Estimates, from a fitted model

The ML-estimated highest zone-center phonon frequency associated with Ba3Fe0.92Ir0.08N3 is 764 wavenumbers.